Estimates for ideal, clean interfaces

{"compound": "cubic SmRh(111) grown on monoclinic Cu6Sn5(110)", "method": "surrogate r2SCAN+rVV10", "work per unit area to separate the interface into two free surfaces [J/m2]": 2.87}
{"compound": "cubic LaRu2(110) grown on tetragonal AlGaAs2(100) [zincblende (110)]", "method": "surrogate r2SCAN+rVV10", "remark": "this method failed a lab check: work of separation", "work per unit area to separate the interface into two free surfaces [J/m2]": 2.43}
{"compound": "P63/mmc Nb4AlC3(0001) on P63/mmc PtSn(10-10)", "method": "surrogate r2SCAN+rVV10", "work per unit area to separate the interface into two free surfaces [J/m2]": 3.05}
{"compound": "cubic tantalum carbide (100) grown on monoclinic tantalum oxynitride (100)", "method": "surrogate r2SCAN+rVV10", "remark": "this method failed a lab check: work of separation", "work per unit area to separate the interface into two free surfaces [J/m2]": 1.32}
{"compound": "cubic vanadium nitride (100) grown on cubic Co2FeAl(111)", "method": "surrogate r2SCAN+rVV10", "work per unit area to separate the interface into two free surfaces [J/m2]": 3.48}
{"compound": "orthorhombic aluminum tantalate (010) grown on cubic boron phosphide (100)", "method": "surrogate r2SCAN+rVV10", "work per unit area to separate the interface into two free surfaces [J/m2]": 2.24}
{"compound": "tetragonal VNi3(112) grown on hexagonal Zr2InN(0001)", "method": "surrogate r2SCAN+rVV10", "work per unit area to separate the interface into two free surfaces [J/m2]": 4.84}
{"compound": "I4/mmm In(101) on Pbam Pb3O4(110)", "method": "surrogate r2SCAN+rVV10", "remark": "this method failed a lab check: work of separation", "work per unit area to separate the interface into two free surfaces [J/m2]": 0.82}
{"compound": "hexagonal ZrNi3(0001) grown on cubic cobalt monosilicide (111)", "method": "surrogate r2SCAN+rVV10", "work per unit area to separate the interface into two free surfaces [J/m2]": 4.05}
{"compound": "P-31m Ta2N(10-10) on Pnma YAlO3(001)", "method": "surrogate r2SCAN+rVV10", "remark": "this method failed a lab check: work of separation", "work per unit area to separate the interface into two free surfaces [J/m2]": 2.01}
{"compound": "tetragonal pentatungsten trisilicide (110) grown on cubic SmRh(111)", "method": "surrogate r2SCAN+rVV10", "work per unit area to separate the interface into two free surfaces [J/m2]": 3.86}
{"compound": "cubic TbHg(110) grown on tetragonal silver indium selenide (110)", "method": "surrogate r2SCAN+rVV10", "remark": "this method failed a lab check: work of separation", "work per unit area to separate the interface into two free surfaces [J/m2]": 1.62}
{"compound": "monoclinic CuAl(10-1) grown on tetragonal Hf5Te4(110)", "method": "surrogate r2SCAN+rVV10", "work per unit area to separate the interface into two free surfaces [J/m2]": 1.36}
{"compound": "Cmmm Nb5B6(010) on I4/mmm ZrAl3(101)", "method": "surrogate r2SCAN+rVV10", "work per unit area to separate the interface into two free surfaces [J/m2]": 4.17}
{"compound": "tetragonal niobium arsenide (001) grown on cubic scandium monoselenide (100)", "method": "surrogate r2SCAN+rVV10", "work per unit area to separate the interface into two free surfaces [J/m2]": 2.27}
{"compound": "cubic SrTl(110) grown on orthorhombic Ag2GeS3(110)", "method": "surrogate r2SCAN+rVV10", "remark": "this method failed a lab check: work of separation", "work per unit area to separate the interface into two free surfaces [J/m2]": 1.54}
{"compound": "Sn(100) on MgTiO3(0001) (ilmenite structure)", "method": "surrogate r2SCAN+rVV10", "remark": "this method failed a lab check: a work of adhesion's change between two substrates", "reversible work per unit area to separate the interface into two free surfaces [J/m2]": 0.56}
{"compound": "trigonal tantalum hemicarbide (10-10) grown on orthorhombic tantalum monoboride (010)", "method": "surrogate r2SCAN+rVV10", "work per unit area to separate the interface into two free surfaces [J/m2]": 6.29}
{"compound": "Pa-3 ZnSe2(100) on P212121 As2O5(100)", "method": "surrogate r2SCAN+rVV10", "work per unit area to separate the interface into two free surfaces [J/m2]": 1.26}
{"compound": "cubic ThGe(100) grown on tetragonal Nb5Se4(110)", "method": "surrogate r2SCAN+rVV10", "work per unit area to separate the interface into two free surfaces [J/m2]": 1.29}
{"compound": "cubic platinum diphosphide (100) grown on monoclinic tricalcium tungstate (001)", "method": "surrogate r2SCAN+rVV10", "work per unit area to separate the interface into two free surfaces [J/m2]": 1.9}
{"compound": "Im-3m W(110) on I4/mmm Ca4As2O(101)", "method": "surrogate r2SCAN+rVV10", "remark": "this method failed a lab check: work of separation", "work per unit area to separate the interface into two free surfaces [J/m2]": 2}
{"compound": "hexagonal dihafnium sulfide (0001) grown on tetragonal lead tetrafluoride (001)", "method": "surrogate r2SCAN+rVV10", "remark": "this method failed a lab check: work of separation", "work per unit area to separate the interface into two free surfaces [J/m2]": 8.88}
{"compound": "hexagonal magnesium(0001) grown on tetragonal copper aluminum disulfide (101)", "method": "surrogate r2SCAN+rVV10", "remark": "this method failed a lab check: work of separation", "work per unit area to separate the interface into two free surfaces [J/m2]": 0.74}
{"compound": "P63/mmc NiAs(10-11) on P4/mmm CoPt(101)", "method": "surrogate r2SCAN+rVV10", "work per unit area to separate the interface into two free surfaces [J/m2]": 2.91}
{"compound": "Pnma SrH2(100) on F-43m AlP(110)", "method": "surrogate r2SCAN+rVV10", "work per unit area to separate the interface into two free surfaces [J/m2]": 1.34}
{"compound": "cubic trimolybdenum silicide (111) grown on orthorhombic TaVO5(010)", "method": "surrogate r2SCAN+rVV10", "remark": "this method failed a lab check: work of separation", "work per unit area to separate the interface into two free surfaces [J/m2]": 2.27}
{"compound": "film of iridium(111) on yttrium oxyfluoride (0001)", "method": "surrogate r2SCAN+rVV10", "remark": "this method failed a lab check: a work of adhesion's change between two substrates", "reversible work per unit area to separate the interface into two free surfaces [J/m2]": 0.52}
{"compound": "Pa-3 RuS2(100) on Fm-3m CaO(100)", "method": "surrogate r2SCAN+rVV10", "work per unit area to separate the interface into two free surfaces [J/m2]": 0.53}
{"compound": "hexagonal tungsten diboride (0001) grown on hexagonal Ta2GaC(0001)", "method": "surrogate r2SCAN+rVV10", "work per unit area to separate the interface into two free surfaces [J/m2]": 6.68}
{"compound": "trigonal platinum diselenide (0001) grown on cubic lanthanum hexaboride (111)", "method": "surrogate r2SCAN+rVV10", "work per unit area to separate the interface into two free surfaces [J/m2]": 0.67}
{"compound": "P21/m MoTe2(001) on P63mc CdS(10-10)", "method": "surrogate r2SCAN+rVV10", "remark": "this method failed a lab check: work of separation", "work per unit area to separate the interface into two free surfaces [J/m2]": 0.28}